Estimated by a model fitted to DFT

Task: estimate the estimated r2SCAN+rVV10 result for the hexagonal La(0001)/cubic GaN(111)A interface (remark: this method failed a lab check: work of separation).
Answer: work per unit area to separate the interface into two free surfaces 3 J/m²

Q: What does estimated r2SCAN+rVV10 give for the orthorhombic CoB(110)/hexagonal Re(0001) interface?
A: The work per unit area to separate the interface into two free surfaces is 5 J/m².

Task: estimate the estimated r2SCAN+rVV10 result for the trigonal CaMg2N2(10-11)/tetragonal BaAl2Te4(100) interface.
Answer: work per unit area to separate the interface into two free surfaces 0.3 J/m²

Task: estimate the estimated r2SCAN+rVV10 result for the monoclinic Bi2In4S9(100)/cubic Ge(100) interface.
Answer: work per unit area to separate the interface into two free surfaces 0.7 J/m²